Crystal; Functional; Remark; Result
In0.3125Al0.6875As0.6875Sb0.3125/AlP heterojunction on InP(001); ML-HSE06 with spin–orbit coupling; this method failed a lab check; valence band offset (In0.3125Al0.6875As0.6875Sb0.3125 relative to AlP) 0.72 eV
In0.5Ga0.5P/In0.375Al0.625As0.4375P0.5625 on InP(001); ML-HSE06 with spin–orbit coupling; this method failed a lab check; valence band offset (In0.5Ga0.5P relative to In0.375Al0.625As0.4375P0.5625) 0.15 eV
InAlAs (68.75% In)/Al0.0625Ga0.9375As0.25Sb0.75 heterojunction on InAs0.6875P0.3125(001); ML-HSE06 with spin–orbit coupling; this method failed a lab check; valence band offset (In0.6875Al0.3125As relative to Al0.0625Ga0.9375As0.25Sb0.75) -0.62 eV
Al0.0625Ga0.9375As0.5625Sb0.4375/Cd0.3125Mg0.6875S0.4375Se0.5625 heterojunction on InAs(110); ML-HSE06 with spin–orbit coupling; this method failed a lab check; valence band offset (Al0.0625Ga0.9375As0.5625Sb0.4375 relative to Cd0.3125Mg0.6875S0.4375Se0.5625) 1.97 eV